Machine-learning estimates, not calculations

[ML-predicted HSE06] m-HfO2, Re_Hf–S_O complex (remark: shallow levels aren't counted): (+7/+5) defect level above the top of the valence band = 0.92 eV
[surrogate HSE06] 4H-SiC (space group P63mc, hexagonal), La_C–Mg_C complex (remark: shallow levels aren't counted): (+3/+2) defect level above the top of the valence band = 0.49 eV